Approximate values from a learned model (not first-principles results):

At the ML-r²SCAN+rVV10 level, amorphous La0.53Hf0.47OxNy (N/(N+O) = 0.5) (remark: a learned potential made the glass) shows a modulus of elasticity of 97 GPa.

At the ML-HSE06 level, orthorhombic Pd4Cu3P (Pmma, No. 51) shows a predicted E_gap of 0.00 eV.

According to an ML model of a dielectric-dependent hybrid + spin-orbit coupling, NaTaO3/BiAlO3 on SrTiO3(001) (remark: this method failed a lab check) has a conduction band step from NaTaO3 to BiAlO3 of -0.81 eV.

According to ML-r²SCAN+rVV10 with HSE06 band edges, orthorhombic ScSi (001)/trigonal Si3N4 (10-10) (remark: this method failed a lab check) has an n-SBH of 3.68 eV.

At the ML-r²SCAN level, orthorhombic SiTi2N4(131) (Cmcm, No. 63) shows a work function of 5.33 eV.

At the ML-r²SCAN level, tetragonal BaCaZr2O6 (I4mm, No. 107) shows an enthalpy of formation of -3.52 eV/atom.

According to ML-r²SCAN with hybrid band edges, the GaN/a-Be0.8Ca0.2O interface (remark: a learned potential made the glass; this method failed a lab check) has a conduction band offset (Be0.8Ca0.2O1 minus GaN) of 2.40 eV.

At the ML-r²SCAN level, ScErZn10 (Pmmm) shows a plasma frequency of 4.92 eV.